We used a machine-learned model to estimate what the named method would give for every value below; these are not calculations or measurements. Some random noise has been added.

With exchange and correlation described by estimated r2SCAN+rVV10, the work of separation (relaxed, with the impurity staying on whichever surface gives the lower energy) for the Al3Sc(111)/Al-ended Ta2AlC(0001) (211 MAX structure) interface with 3.8e14 atoms/cm² of F (remark: this method has passed no lab check, and failed one on pairs that react) is 1.6 J/m2.
This section concerns Pt(111) bonded to La2O3(0001) (A-type sesquioxide structure) with a sheet density of 5.3e14 B atoms per cm² in between (remark: this method failed a lab check: a work of adhesion's change between two substrates), whose work of separation (relaxed separated slabs minus the joined interface, per unit area, with the impurity on its preferred side) in estimated r2SCAN+rVV10 is about 2.20 J/m2.
For the Sn(100)/TaN(10-11) (ε-TaN structure) stack with O at an areal density of 9.9 nm^-2 between the layers (remark: not checked against measurements), the work of adhesion (energy per area to part the interface into relaxed surfaces, leaving the impurity where the energy is lower) expected from estimated r2SCAN is about 0.1 J/m2.
Note on an interface holding an amount of F equivalent to 1/4 ML between Pt(111) and fluorite-type CaF2(111) (remark: this method failed a lab check: a work of adhesion's change between two substrates): work of separation after relaxation with estimated r2SCAN+rVV10 is about 0.63 J/m².
The short answer is that the estimated r2SCAN+rVV10 relaxed separation work for the Nb(110)/MgTiO3(10-14) (ilmenite structure) junction incorporating 4.0 atoms/nm² of C (remark: this method failed a lab check: a work of adhesion's change between two substrates) is 1.7 J/m².
Estimated relaxed adhesion energy (work per area to split the interface, minimized over which surface keeps the impurity) for Au(001) deposited over 1.3e15 atoms/cm² of B on CaMoO4(001) (scheelite structure) (remark: this method failed a lab check: a work of adhesion's change between two substrates) (estimated r2SCAN+rVV10): 1.0 J/m2.
We consider the V(110)/La2SiO5(-101) (X1 oxyorthosilicate structure) interface after the addition of 4.1e14 atoms/cm² of H (remark: this method failed a lab check: a work of adhesion's change between two substrates), for which the estimated r2SCAN+rVV10 work of adhesion (energy per area to part the interface into relaxed surfaces, leaving the impurity where the energy is lower) is 1.7 J/m2.
Turning to the CuAu(101)/molybdenum disilicide-type WSi2(101) stack with an amount of Al equivalent to 0.69 ML between the layers (remark: this method has passed no lab check, and failed one on pairs that react), the estimated r2SCAN+rVV10 relaxed work of separation (impurity left on the energetically preferred surface) amounts to 3.11 J/m2.
The estimated r2SCAN interfacial work of separation (both surfaces relaxed, impurity retained by the one that binds it more strongly) for Nb(110)/N-ended ε-Fe2N-type Ta2N(-12-11) with 7.8e14 Ti atoms per square centimetre between film and substrate (remark: not checked against measurements) is 3.4 J/m².
With exchange and correlation described by estimated r2SCAN, the relaxed work of separation (cost per unit area of detaching the film, with the impurity on the more favourable face) for NiGe(011) (MnP structure) coated with Sb(0001), with Cl at a dose of 1.3e15 cm^-2 at the boundary (remark: not checked against measurements) is 0.6 J/m2.
This section concerns Ta(110) on CaF2(111) (fluorite structure) with Si at a coverage of 0.62 ML between them (remark: not checked against measurements), whose work of separation after relaxation in estimated r2SCAN is 0.52 J/m².
In this work, the separation energy per unit area (after relaxation, impurity kept on the side that minimizes the energy) for Pt(111) deposited over 5.7e14 F atoms per square centimetre on fluorite-type SrF2(110) (remark: not checked against measurements) at the estimated r2SCAN level is 0.47 J/m2.
Note on an interface holding a sheet density of 1.3e15 H atoms per cm² between Nb(110) and fluorite-type CaF2(111) (remark: not checked against measurements): work of separation after relaxation with estimated r2SCAN is 0.2 J/m2.
Method: estimated r2SCAN+rVV10; property: work of separation after relaxation; structure: a film of Sn(100) on ZrO2(210) (polar orthorhombic hafnia structure) with H at a dose of 7.8e14 cm^-2 at the interface (remark: this method failed a lab check: a work of adhesion's change between two substrates); value: 0.5 J/m².
For the Ir(111)/ZnGa2O4(001) (spinel structure) interface after the addition of Si at an areal density of 10.9 nm^-2 (remark: not checked against measurements), estimated r2SCAN gives the impurity-modified work of separation as 0.8 J/m².
The estimated r2SCAN+rVV10 result for the work of separation of Sb(0001)/La2O3(0001) (A-type sesquioxide structure) with 1.14 ML of O between film and substrate (remark: this method failed a lab check: a work of adhesion's change between two substrates) is 0.7 J/m².
